The (11-20) surface of TlIrF6 [R-3] (from the bulk band edges) was studied in ML-DFT-r2SCAN, where its valence band maximum below the vacuum level equals 7.35 eV.
Within ML-DFT-HSE06, the (01-12) facet of Y2(SeO4)3 [No. 167] (from the bulk band edges) is found to have a valence band maximum below the vacuum level of 9.47 eV.
Within ML-DFT-r2SCAN, the (102) facet of Tl2UTe2O8 [No. 2] (from the bulk band edges) is found to have a valence band maximum below the vacuum level of 6.03 eV.
The (110) surface of Mg4ThN4 [I4/m] (from the bulk band edges) was studied in ML-DFT-r2SCAN, where its valence band maximum below the vacuum level equals 3.08 eV.
The (11-1) facet of YTaO4 [No. 13] (from the bulk band edges) was studied in ML-DFT-HSE06, where its valence band maximum below the vacuum level equals 8.27 eV.
The (100) facet of TiMn2Co2O8 [No. 44] (from the bulk band edges) was studied in ML-r2SCAN+U, where its valence band maximum below the vacuum level equals 6.07 eV.
The (100) facet of GeF3 [No. 132] (from the bulk band edges) was studied in ML-DFT-HSE06, where its valence band maximum below the vacuum level equals 9.37 eV.
The (011) facet of C6H4CuN6O2 [No. 11] (from the bulk band edges) was studied in ML-DFT-r2SCAN, where its valence band maximum below the vacuum level equals 6.26 eV.
The (11-1) facet of Sr2Pd(PO4)2 [No. 12] (from the bulk band edges) was studied in ML-DFT-r2SCAN, where its valence band maximum below the vacuum level equals 5.47 eV.
The (001) facet of MoO3 [No. 113] (from the bulk band edges) was studied in ML-DFT-r2SCAN, where its valence band maximum below the vacuum level equals 7.98 eV.
The (10-2) facet of ScV3O9 [No. 11] (from the bulk band edges) was studied in ML-DFT-r2SCAN, where its valence band maximum below the vacuum level equals 8.65 eV.
Within ML-DFT-HSE06, the (11-20) facet of GaAlSb2 [No. 160] (from the bulk band edges) is found to have a valence band maximum below the vacuum level of 4.98 eV.
Within ML-DFT-HSE06, the (01-15) facet of Li2SiB3 [No. 166] (from the bulk band edges) is found to have a valence band maximum below the vacuum level of 4.61 eV.
Within ML-DFT-HSE06, the (021) facet of In2Al4Se9 [No. 55] (from the bulk band edges) is found to have a valence band maximum below the vacuum level of 6.56 eV.
The (11-20) facet of MgSiO3 [No. 161] (from the bulk band edges) was studied in ML-DFT-r2SCAN, where its valence band maximum below the vacuum level equals 8.09 eV.
The (10-11) facet of Sr6LaRh(BO3)6 [No. 148] (from the bulk band edges) was studied in ML-DFT-HSE06, where its valence band maximum below the vacuum level equals 6.15 eV.